tantalum(110) (Im-3m)/gallium phosphide (100) (F-43m) interface
functional: ML-r2SCAN+rVV10
remark: this method failed a lab check
work of separation: 3.61 J/m²

amorphous SiO2/HfO2 with an oxide layer of 50% Cs and 50% P
functional: ML-r²SCAN
remark: a learned potential made the glass; this method failed a lab check; the HfO2 is largely crystalline
ΔVth: -1.283 V

film of vanadium(100) (Im-3m) on Li2PdO2(011) (Immm)
functional: ML-r2SCAN+rVV10 with HSE06 band edges
remark: this method failed a lab check
φBn: 1.06 eV

InGa2As3 (Cc, monoclinic), magnesium atom occupying an indium lattice site
functional: ML-DD-RSH-CAM
remark: further charges may be stable
ε(0/-1) − Ev: 0.00 eV

Ta2F3 (P21/c, monoclinic), neutral tantalum vacancy, Ta-rich chemical potentials
functional: ML-r²SCAN
formation enthalpy: 2.44 eV

BaMgO2 (Cmcm, orthorhombic), silver atom occupying a magnesium lattice site
functional: ML-DD-RSH-CAM
remark: further charges may be stable
ε(+1/0) − Ev: 1.65 eV

Ca3NiSiO6 (C2/c, monoclinic), neutral oxygen vacancy, O-rich chemical potentials
functional: ML-r²SCAN
formation enthalpy: 5.57 eV

Mg2GaGe (P21/m, monoclinic)
functional: ML-r²SCAN
heat of formation: -0.17 eV per atom